Estimates only: a machine-learned model predicted what each named method would give, and no value below is a calculation or measurement. Some random noise has been added.

If ML-predicted HSE06 is used for a substitutional Ni atom adjacent to F on a host lattice site in germanium, the resulting association energy (energy released on pairing, with all species neutral) is 1.56 eV.
Entry for a vacancy decorated with two P on adjacent substitutional sites in Si with an extra Au atom between lattice sites attached: ML-predicted HSE06 sequential binding energy (energy with which the preformed neutral cluster holds one further neutral interstitial) = 5.06 eV.
[ML-predicted HSE06] The interstitial trapping energy for interstitial Nb added to a vacancy decorated with four Sn on adjacent substitutional sites in Si (Fd-3m) (remark: all defects neutral) is 1.52 eV.
System: the nearest-neighbour pair of a single Zr atom replacing Ge and Ta substituting for Ge in SiGe, ordered as zinc blende (the real alloy is random) (remark: all defects neutral); functional: ML-predicted HSE06; pair binding energy: 1.0 eV.
The ML-predicted HSE06 data give the pair stabilization energy (energy saved by combining two neutral defects into a neutral complex) for Ru at an interstitial site and an extra Nb atom between lattice sites side by side in SiGe (F-43m) as 0.76 eV.
For the vacancy-dopant cluster Be4V in silicon with one Au atom in an interstitial position attached (remark: all defects neutral), the ML-predicted HSE06 stepwise interstitial binding energy is 4.3 eV.
In the ML-predicted HSE06 description of the Si vacancy directly beside one F atom in place of a host Ge atom in SiGe (F-43m) (remark: all defects neutral), the defect-pair binding energy is 1.9 eV.
With the ML-predicted HSE06 functional, the binding energy for Be occupying one Ge site and substitutional Ni on the Si site on neighbouring sites in SiGe (F-43m) (remark: all defects neutral) works out to about 0.6 eV.
Method: ML-predicted HSE06; property: attachment energy (one extra neutral interstitial joining a neutral cluster, positive if bound); structure: interstitial Al held at the vacancy-centred N2V cluster in silicon; value: about 3.78 eV.
Result for silicon containing interstitial B and S at a site normally held by Si as nearest neighbours, ML-predicted HSE06 level, binding energy (separated minus paired, all defects neutral): about 2.8 eV.
